Estimated by a model fitted to DFT

| formula | symmetry | system | method | remark | result |
|---|---|---|---|---|---|
| Si-I | - | interstitial vanadium atom complexed with an interstitial Ni atom | ML-HSE06 | - | pairing energy for neutral pair from neutral constituents (positive if bound) 0.42 eV |
| rhombohedral YOF | R-3m | Zr_i diffusion, q = +4 | ML-r2SCAN | - | migration barrier 2.12 eV |
| InGaZnO4 | P2/m | Cr_i-As_Zn pair, an ordered alloy | ML-HSE06 | shallow levels aren't counted | (+2/+1) thermodynamic transition level above the valence band edge 2.28 eV |
| polar orthorhombic HfO2 | Pca21 | H_i-Cu_Hf pair | ML-estimated HSE06 | shallow levels aren't counted | (0/−1) thermodynamic transition level above the valence band edge 1.63 eV |
| fluorite-type CaF2 | Fm-3m | diffusion of the Sr_Ca-V_Ca complex, q = -2 | ML-HSE06 | - | migration barrier 2.09 eV |
| wurtzite AlN | P63mc | Sr on Al's site next to Sr on Al's site | estimated HSE06 | shallow levels aren't counted | (0/−1) thermodynamic transition level above the valence band edge 1.32 eV |
| rutile GeO2 | P42/mnm | Br_i diffusion, q = +3 | ML-estimated HSE06 | - | migration barrier 1.5 eV |
| corundum (Al2O3) | - | Cu_i-Ti_Al pair | estimated HSE06 | - | pairing energy for neutral pair from neutral constituents (positive if bound) 2.78 eV |